Estimates, from a fitted model

Columns: ML-estimated zero-frequency dielectric constant; ML-estimated ion-clamped dielectric constant; ML-estimated atomic volume [Å³/atom]
cesium tantalate (CsTaO3): 127 3.85 17.42
Nd0.94La0.06TiTaO6: 43.9 4.77 12.82
Ba5NbP3O15: 10.6 3.09 15.71
Na0.8Rb0.2Br: 5.8 2.52 30.0
RbSmAs4O12: 8.5 2.95 14.79
HO5SeY: 9.5 3.18 12.09
BrCI: 5.6 4.40 30.2
B6Cu9Li2S19: 8.2 6.3 16.55